Ca3Al2P6Pd3Ru3 (C2/m, No. 12); ML-DFT-r2SCAN; E_form -0.91 eV atom⁻¹